Estimates, from a fitted model

For each compound: ML-estimated forbidden gap [electron volts]; ML-estimated energy of formation [eV per atom]; ML-estimated shear modulus μ [GPa]; ML-estimated linear thermal expansion coefficient [10⁻⁶ K⁻¹]; ML-estimated atomic volume Ω [Å³/atom]
chromium iron silver selenide (Cr0.9Fe0.1AgSe2), 0.56 -0.50 21.9 10 21
Mn4Cr2.4P3.6N12S, 1.97 -0.67 77 5.5 11.9
scandium nickel bromide (ScNiBr4) (P-42c, tetragonal), 2.68 -1.4 10.0 22 27
cesium chromium sulfide (CsCr3S5), 1.27 -1.1 37.3 13 20
InGeSe4Ag (I-4, tetragonal), 1.70 -0.43 16.3 9 26
CuRbSe3Si, 2.10 -0.8 12.5 23 27
Ti2I6O19, 3.35 -0.9 27.8 20 14.5
Mg0.0322Ca0.0028Zr0.035Al0.93N (P63mc), 5.64 -1.6 113 4.2 10.7
tin lead selenide (Sn0.21Pb0.79Se), 0.05 -0.48 26.2 20 28
H4PbC2S6 (Pnma, orthorhombic), 2.77 -0.11 8.0 24 17.3
SrAsH3S0.75O4.25, 4.77 -1.6 19.1 20 12.4
iridium selenide (IrSe3), 0.64 -0.40 60 10 19.7
NbH6O2SCl5, 3.00 -1.0 7.0 29 16.8
Zn0.76Cu0.24SeO3, 2.99 -1.2 23.3 14 13.5
La2CdS3.76Se0.24, 2.57 -2.0 26.8 11 25
ZnCu2Sn0.93Ge0.07S4, 1.54 -0.59 30.1 9 19.9